Neural-network predictions for materials that may not exist (not simulated directly):

single-layer PtTe2 on an IrO2(110) electrode by ML-r2SCAN+rVV10 with HSE06 band edges (remark: this method failed a lab check) -> electron barrier 0.81 eV
monolayer ZrNCl on In(101) by ML-r2SCAN+rVV10 with HSE06 band edges (remark: this method failed a lab check) -> electron barrier 0.16 eV
single-layer MoSSe (Se side down) on a RuAl(110) electrode by ML-r2SCAN+rVV10 with HSE06 band edges (remark: this method failed a lab check) -> electron barrier 0.92 eV
single-layer BiOI on a NbC(100) electrode by ML-r2SCAN+rVV10 with HSE06 band edges (remark: this method failed a lab check) -> electron barrier -0.58 eV
single-layer SnS on a Cd(10-10) electrode by ML-r2SCAN+rVV10 with HSE06 band edges (remark: this method failed a lab check) -> electron barrier 0.84 eV
single-layer ZrS3 on a HfTe2 electrode by ML-r2SCAN+rVV10 with HSE06 band edges (remark: this method failed a lab check) -> electron barrier 0.27 eV
single-layer GaS on a Mo(100) electrode by ML-r2SCAN+rVV10 with HSE06 band edges (remark: this method failed a lab check) -> electron barrier 1.46 eV
single-layer GaS on a Sn(100) electrode by ML-r2SCAN+rVV10 with HSE06 band edges (remark: this method failed a lab check) -> electron barrier 0.67 eV
single-layer PbI2 on a Bi(0001) electrode by ML-r2SCAN+rVV10 with HSE06 band edges (remark: this method failed a lab check) -> electron barrier -0.09 eV
single-layer GeSe on a HfSiS electrode by ML-r2SCAN+rVV10 with HSE06 band edges (remark: this method failed a lab check) -> electron barrier 1.40 eV
single-layer SnS on an Ir(111) electrode by ML-r2SCAN+rVV10 with HSE06 band edges (remark: this method failed a lab check) -> electron barrier 0.96 eV
monolayer BiOCl on NiSi2(110) by ML-r2SCAN+rVV10 with HSE06 band edges (remark: this method failed a lab check) -> electron barrier -0.07 eV
monolayer TiS3 on Sc(0001) by ML-r2SCAN+rVV10 with HSE06 band edges (remark: this method failed a lab check) -> electron barrier -0.05 eV
single-layer Bi2Se3 on an Al(111) electrode by ML-r2SCAN+rVV10 with HSE06 band edges (remark: this method failed a lab check) -> electron barrier -0.86 eV
single-layer PtTe2 on a 1T-TaSe2 electrode by ML-r2SCAN+rVV10 with HSE06 band edges (remark: this method failed a lab check) -> electron barrier 0.79 eV
single-layer h-BN on a Ta2Se electrode by ML-r2SCAN+rVV10 with HSE06 band edges (remark: this method failed a lab check) -> electron barrier 2.65 eV